Surrogate-model predictions

Within ML-predicted r2SCAN+rVV10, cubic LaPd₃(100) with a rock-salt TbAs(100) overlayer is found to have a work of separation of 2.6 J/m^2.
antifluorite Rh₂P(111) with an orthorhombic Mo₂C(101) overlayer was studied in ML-predicted r2SCAN+rVV10, where its work of separation equals 3.7 J/m^2.